All values below are estimates from a machine-learned model of what the named method would give, not calculations or measurements. Some random noise has been added.

As for the complex formed when a single molybdenum interstitial joins a dopant-vacancy complex of composition P2V in Si-I, the trapping energy (energy released when the neutral cluster binds one more neutral interstitial) with surrogate HSE06 hybrid DFT comes out at 2.7 eV.
Estimated relaxed work of separation (impurity left on the energetically preferred surface) for TaN-terminated Ta2N (11-21) (ε-Fe2N structure) coated with Sc (0001), with a sheet density of 1.1e15 aluminum atoms per cm² at the boundary (remark: this method has passed no lab check, and failed one on pairs that react) (surrogate r²SCAN+rVV10): 3.5 J/m2.
Result for a substitutional carbon atom located at the Si (110)/NiP3 boundary (remark: an idealized interface), surrogate r2SCAN meta-GGA level, interface segregation energy (lowest-energy interface site minus semiconductor bulk site): 0.16 eV.
Evaluating the work of separation (relaxed, with the impurity staying on whichever surface gives the lower energy) for the Pd (111)-on-RuO2 (110) (rutile structure) interface carrying an amount of sulfur equivalent to 3/4 ML (remark: this method has passed no lab check, and failed one on pairs that react) with surrogate r²SCAN+rVV10 gives 1.0 J/m2.
System: a Ru–Mn defect pair (Ru(i)–Mn(i)) in zincblende SiGe (ordered arrangement of the alloy atoms); functional: surrogate HSE06 hybrid DFT; binding energy Eb (energy released on pairing) for neutral defects: 1.4 eV.
